Within ML-r²SCAN+rVV10 and r²SCAN, Tb3Cd2H3Br10 (space group Cm, monoclinic) is found to have a hole polaron stabilization energy of 121 meV.
Hf3Zr4Nb2As2N5 (space group I-4m2, tetragonal) was studied in ML-DFT (r2SCAN), where its elastic constant C13 equals 131 GPa.
Within ML-r²SCAN+rVV10, AgCd2AlSe4 (space group I-42m, tetragonal) (at 300 kelvin) is found to have a 50% quantile of the κL-weighted phonon frequency distribution of 21.0 1/cm.
Within ML-r²SCAN+rVV10, PdAuBi6 (space group R-3, rhombohedral) is found to have a ρ·λ of 15.0 ×10⁻¹⁶ Ω m².
BaLaPSSe2 (space group Pnma, orthorhombic) was studied in ML-r²SCAN+rVV10 shifted to the HSE06 gap, where its static index of refraction (electronic only) equals 2.63.
CaThCdPoO6 (space group R-3, rhombohedral) was studied in ML-r²SCAN + spin-orbit coupling, where its valence-band spin splitting Δv equals 0.00 meV.
Within ML-hybrid DFT (HSE06), Sr2NiH16Ru (space group I-4m2, tetragonal) is found to have an atomic volume of 9.37 Å³ per atom.
Within ML-r²SCAN+rVV10, Ca8Si5Se (space group I-4) is found to have an absorption cross section per unit volume of a small sphere in water from 700 to 1350 nm of 4.82 μm²/μm³.